Estimates for ideal, clean interfaces

Within surrogate r²SCAN+rVV10, SiTe2(0001) deposited on BaAu2P4(011) (remark: this method failed a lab check: work of separation) is found to have a work of separation of 0.67 J/m².